Estimates from a network trained on simulations for known or invented materials

ML-r2SCAN with HSE06's shift run on amorphous Zr73Si27 oxynitride with 29% N (remark: a learned potential made the glass; this method failed a lab check) finished: estimated Tauc gap = 3.68 eV
ML-r2SCAN with HSE06's shift run on amorphous Ta53Bi34Ti13 oxide (remark: a learned potential made the glass; this method failed a lab check) finished: estimated Tauc gap = 4.08 eV
ML-r2SCAN with HSE06's shift run on amorphous Si46P44Mg10 oxide (remark: a learned potential made the glass; this method failed a lab check) finished: estimated Tauc gap = 7.53 eV
ML-r2SCAN with HSE06's shift run on non-crystalline Al0.78Bi0.14Sn0.08O1.54 (remark: a learned potential made the glass; this method failed a lab check) finished: estimated Tauc gap = 4.32 eV
ML-r2SCAN with HSE06's shift run on non-crystalline Ta0.51Ca0.36Al0.13O1.83 (remark: a learned potential made the glass; this method failed a lab check) finished: estimated Tauc gap = 5.07 eV
ML-r2SCAN with HSE06's shift run on non-crystalline Hf0.82Ta0.14La0.04O2.05 (remark: a learned potential made the glass; this method failed a lab check) finished: estimated Tauc gap = 5.10 eV
ML-r2SCAN with HSE06's shift run on amorphous Pt96Zr4 oxide (remark: a learned potential made the glass; this method failed a lab check) finished: estimated Tauc gap = 3.54 eV
ML-r2SCAN with HSE06's shift run on amorphous Al51Ag49 oxide (remark: a learned potential made the glass; this method failed a lab check) finished: estimated Tauc gap = 2.93 eV
ML-r2SCAN with HSE06's shift run on non-crystalline Al0.39P0.35Si0.21Ti0.05O1.98 (remark: a learned potential made the glass; this method failed a lab check) finished: estimated Tauc gap = 4.71 eV
ML-r2SCAN with HSE06's shift run on non-crystalline Al0.93La0.05Ge0.02O1.51 (remark: a learned potential made the glass; this method failed a lab check) finished: estimated Tauc gap = 5.97 eV
ML-r2SCAN with HSE06's shift run on amorphous Cu78Mg14Si8 oxynitride with 31% N (remark: a learned potential made the glass; this method failed a lab check) finished: estimated Tauc gap = 2.81 eV
ML-r2SCAN with HSE06's shift run on non-crystalline Si0.74Al0.15P0.11O1.98 (remark: a learned potential made the glass; this method failed a lab check) finished: estimated Tauc gap = 7.37 eV
ML-r2SCAN with HSE06's shift run on non-crystalline Se0.61Ge0.36P0.03 (remark: a learned potential made the glass; this method failed a lab check) finished: estimated Tauc gap = 1.38 eV
ML-r2SCAN with HSE06's shift run on non-crystalline silicon aluminum oxynitride (Al/(Si+Al) = 0.05, N/(N+O) = 0.13) (remark: a learned potential made the glass; this method failed a lab check) finished: estimated Tauc gap = 6.31 eV
ML-r2SCAN with HSE06's shift run on amorphous As8Ga9In8Se75 (remark: a learned potential made the glass; this method failed a lab check) finished: estimated Tauc gap = 1.35 eV
ML-r2SCAN with HSE06's shift run on non-crystalline Si0.56La0.22Y0.22O1.78 (remark: a learned potential made the glass; this method failed a lab check) finished: estimated Tauc gap = 6.42 eV